# Properties predicted by machine learning for known or invented materials

We ran ML-r²SCAN+U and HSE06 on monoclinic Co₂Mn₂O₁₁Se₂ (P2₁/m) and found that its electronic permittivity is 3.96.
We ran ML-HSE06 on monoclinic Gd₂MgO₆Zr (P2₁/c) and found that its static dielectric constant is 24.4.
We ran ML-r²SCAN+rVV10 on bilayer ZrTe3 (remark: this method failed a lab check) and found that its work of separation is 0.376 J/m².
We ran ML-r²SCAN on orthorhombic Au₃LaSc (Cmcm) and found that its predicted band gap is 0.00 eV.
When glassy germanium-antimony-tellurium (16 at.% Ge, 19 at.% Sb and 65 at.% Te) is calculated with ML-r²SCAN with HSE06's shift (remark: a learned potential made the glass; this method failed a lab check), the predicted Tauc gap is 0.56 eV.
When glassy Si₂₄.₅La₆.₈Al₆.₄O₄₉.₂N₁₃.₁ is calculated with ML-r²SCAN (remark: a learned potential made the glass), the formation energy is -2.67 eV/atom.
When K(110) on NaCl(110) (rock salt structure) is calculated with ML-r²SCAN+rVV10 with HSE06 band edges, the electron barrier is 0.96 eV.
We ran ML-r²SCAN+rVV10 on tetragonal Al₂GeMgN₄ (I4̄2m) and found that its mean lattice thermal conductivity with one isotope of each element at 300 K by the Boltzmann equation in r2SCAN is 106 W/(m K).
When interstitial Li (Liᵢ) in orthorhombic AlF₃ (Cmcm) (growth conditions giving the lowest defect formation energy) is calculated with ML-r²SCAN with HSE06 band edges (remark: further charges may be stable), the formation energy with Fermi level in mid gap is -1.23 eV.
When Ni on In's site in InGaN2 (Pmc21) is calculated with ML-HSE06 (remark: further charges may be stable), the transition level above valence band (0/-1) is 1.09 eV.
When a Pm3̄m HfRu(110)/I4/mcm Hf₂Ge(211) stack is calculated with ML-r²SCAN+rVV10 (remark: this method failed a lab check), the work of separation is 4.12 J/m².
We ran ML-r²SCAN+rVV10 on cubic BeSc₂Te₄ (Fd3̄m) and found that its shear modulus is 26.2 GPa.